Estimated by a model fitted to DFT

According to estimated r2SCAN+rVV10, Im-3m Fe(110) on Fm-3m Au(110) has a work per unit area to separate the interface into two free surfaces of 3.46 J/m2.

At the estimated r2SCAN+rVV10 level, Cu3Au(111) on Y-ended YB2(0001) (aluminium diboride structure) (remark: this method has passed no lab check, and failed one on pairs that react) shows a reversible work per unit area to separate the interface into two free surfaces of 2.93 J/m2.

According to estimated r2SCAN+rVV10, cubic MgCu₂ (110) on top of cubic Nb (110) has a work per unit area to separate the interface into two free surfaces of 3.26 J/m2.

At the estimated r2SCAN+rVV10 level, cubic La (111) on top of rhombohedral NaScO₂ (10-14) (remark: this method failed a lab check: work of separation) shows a work per unit area to separate the interface into two free surfaces of 0.92 J/m2.

According to estimated r2SCAN+rVV10, orthorhombic Ag₂SO₄ (011) on top of cubic CuBr (110) has a work per unit area to separate the interface into two free surfaces of 0.55 J/m2.

At the estimated r2SCAN+rVV10 level, Imm2 Cu2SnTe3(121) on Fm-3m PbSe(110) (remark: this method failed a lab check: work of separation) shows a work per unit area to separate the interface into two free surfaces of 0.54 J/m2.

At the estimated r2SCAN+rVV10 level, the B₂O₃ (01−11) (trigonal boria type)–Nb (110) interface (remark: this method failed a lab check: a work of adhesion's change between two substrates) shows a reversible work per unit area to separate the interface into two free surfaces of 0.98 J/m2.

According to estimated r2SCAN+rVV10, orthorhombic Fe₃C (110) on top of cubic TiRu (100) has a work per unit area to separate the interface into two free surfaces of 4.51 J/m2.

At the estimated r2SCAN+rVV10 level, monoclinic MoO₂ (10-1) on top of monoclinic Al₂O₃ (100) (remark: this method failed a lab check: work of separation) shows a work per unit area to separate the interface into two free surfaces of 0.94 J/m2.

According to estimated r2SCAN+rVV10, the MoSi₂ (110) (molybdenum disilicide type)–Rh (111) interface (remark: this method has passed no lab check, and failed one on pairs that react) has a reversible work per unit area to separate the interface into two free surfaces of 4.76 J/m2.

At the estimated r2SCAN+rVV10 level, orthorhombic NiSi (111) on top of tetragonal CuPN₂ (110) (remark: this method failed a lab check: work of separation) shows a work per unit area to separate the interface into two free surfaces of 2.48 J/m2.

At the estimated r2SCAN+rVV10 level, TiN(001) on Ga-ended Ti2GaC(0001) (211 MAX structure) (remark: this method has passed no lab check, and failed one on pairs that react) shows a reversible work per unit area to separate the interface into two free surfaces of 1.45 J/m2.